Rough figures, taken from calculations and perturbed at random.

With approximate r2SCAN, the energy at the Si site in bulk Si0.75Ge0.25 relative to the main interface site for carbon occupying germanium or silicon sites at the interface of silicon grown on (001)-oriented Si0.75Ge0.25 (sheet concentration of 1.66×10¹⁴ atoms/cm²) (remark: the alloy is an ordered stand-in) is about 0.14 eV.
Property: energy of segregation to the interface from within Si0.5Ge0.5; system: As incorporated on Ge or Si sites at the boundary between the Si0.5Ge0.5 layer and the underlying Si(001) (sheet concentration of 0.84×10¹⁴ atoms/cm²) (remark: the alloy is an ordered stand-in); approximate r2SCAN value: 0.0 eV.
Approximate r2SCAN+rVV10 with HSE06 band edges puts the conduction band offset of InGaO3 with respect to PbS for the hexagonal InGaO3(11-20)/cubic lead sulfide (100) interface at 0.22 eV.
Approximate r2SCAN predicts the migration barrier for 3D diffusion for interstitial Br (Br_i) diffusion in gallium mononitride (GaN) (1- charge state) to be about 1.0 eV.
We report the approximate r2SCAN minimum computed energy of the pair at 3.61 Å relative to the pair at its shortest separation (total charge +1) for B on Si's site next to O on C's site in 4H-SiC (P63mc) as about 1.57 eV.
For S for Si in the film (site 2, with 4 Ti and 2 Si as neighbours) at a contact of amorphous Ti0.50Si0.50 on Si, wide sample 3, we find the approximate r2SCAN (VASP, unrelaxed) energy change on segregation from the bulk to be about -2.0 eV.
